These calculated values have been blurred a little, so none is exact

Within approximate HSE06, the Fe_Ga substitutional defect immediately neighbouring Ca occupying one Ga site in α-GaN is found to have a binding energy (positive if they attract) (Ca_Ga(+1) + Fe_Ga(0) → Ca_Ga–Fe_Ga(+1)) of 0.47 eV.
C on O's site next to Si on In's site in bixbyite In2O3 (Ia-3) was studied in approximate HSE06 (remark: C_O–Si_In(+3) has rearranged away from the named sites), where its complex binding energy with E_F at the conduction band's bottom equals 1.14 eV.
Within approximate HSE06, a missing Zn atom beside Al replacing a Zn atom in crystalline InGaZnO4, with Ga and Zn ordered in rows (remark: the host may rearrange around Al_Zn–v_Zn(+2); a lower state of Al_Zn–v_Zn(+2) may be missing; the host may rearrange around v_Zn(+1); a lower state of v_Zn(+1) may be missing) is found to have a complex binding energy, Al_Zn(+1) + v_Zn(+1) → Al_Zn–v_Zn(+2) of 0.35 eV.
Within approximate HSE06, C on Si's site next to interstitial Na in low quartz (SiO2) (remark: the host may rearrange around C_Si–Na_i(-2); some electrons of C_Si–Na_i(-2) may be the host's own; C_Si–Na_i can rearrange into a lower defect; some electrons of C_Si(-2) may be the host's own; the host may rearrange around C_Si(-2); the host may rearrange around Na_i(-1)) is found to have a binding energy evaluated at the conduction band's bottom of 1.88 eV.
Within approximate HSE06, a nearest-neighbor pair of C on the P site and Be replacing an In atom in zinc-blende InP is found to have a fixed-charge binding energy for Be_In(-1) + C_P(-1) → Be_In–C_P(-2) of -0.7 eV.
Within approximate HSE06, Si occupying one N site next to the Si-on-N substitution in β-Si3N4 is found to have a stabilization energy of the pair in Si_N(+1) + Si_N(+1) → Si_N–Si_N(+2) of -0.13 eV.
Within approximate HSE06, a nearest-neighbor pair of N replacing a B atom and Mg replacing a B atom in h-BN (P63/mmc) is found to have a binding energy (positive if they attract) (Mg_B(0) + N_B(+1) → Mg_B–N_B(+1)) of 2.1 eV.
A single Cr interstitial and B substituting for Si on neighbouring sites in diamond cubic Si (Fd-3m) was studied in approximate HSE06, where its binding energy (positive if they attract) (between neutral defects) equals 1.65 eV.
Within approximate HSE06, F in place of one O atom paired with a V_Sn vacancy in rutile SnO2 (P42/mnm) (remark: the host may rearrange around F_O–v_Sn(0); F_O–v_Sn can rearrange into a lower defect; the host may rearrange around v_Sn(-1); v_Sn can rearrange into a lower defect) is found to have a defect-pair binding energy for F_O(+1) + v_Sn(-1) → F_O–v_Sn(0) of 1.72 eV.
Within approximate HSE06, one N atom in place of a host O atom and a vacancy left by a missing O atom side by side in theta-Al2O3 (C2/m) (remark: a lower state of N_O–v_O(+2) may be missing) is found to have a complex binding energy, N_O(0) + v_O(+2) → N_O–v_O(+2) of 0.24 eV.
Within approximate HSE06, substitutional arsenic on the germanium sublattice next to a V_Ge vacancy in rutile GeO2 (remark: the host may rearrange around As_Ge–v_Ge(0); As_Ge–v_Ge can rearrange into a lower defect; v_Ge(0) can rearrange into a lower defect; the host may rearrange around v_Ge(0); v_Ge can rearrange into a lower defect) is found to have a binding energy (positive if they attract) (between neutral defects) of 3.43 eV.
B on the C sublattice and one C atom in an interstitial position side by side in 4H-SiC was studied in approximate HSE06 (remark: B_C–C_i(+3) has rearranged away from the named sites), where its binding energy (positive if they attract) (Fermi level at the valence band's top) equals 5.17 eV.